These calculated values have been blurred a little, so none is exact

Formula, System, Method, Remark, Acceptor level (0/-) above Ev [eV]
β-N₄Si₃, Ti(Si)–V(Si) pair, approximate HSE06, Ti_Si–v_Si(0) can rearrange into a lower defect; the host may rearrange around Ti_Si–v_Si(0); the host may rearrange around Ti_Si–v_Si(-1); Ti_Si–v_Si can rearrange into a lower defect, 1.03